{"formula": "B6Fe21Nb2", "sg": "No. 225", "xc": "ML-r²SCAN", "average linear thermal expansion coefficient at room temperature [ppm/°C]": 9}